## Ba4CoO6 [R-3c]
ML-DFT (r2SCAN) results
tensile modulus: 103 GPa

## Ti2CdP [P63/mmc]
ML-DFT (r2SCAN) results
tensile modulus: 146 GPa

## TlHfO(RuO4) [Pna21]
ML-DFT (r2SCAN) results
tensile modulus: 153 GPa

## TaNi2B2 [Cmc21]
ML-DFT (r2SCAN) results
tensile modulus: 413 GPa